Machine-learning estimates, not calculations

monoclinic HfO2 in P2_1/c, pair made of carbon on the oxygen site and iodine on the oxygen site
functional: estimated hybrid DFT (HSE06)
remark: shallow levels aren't counted
ε(2+/+) − Ev: 2.54 eV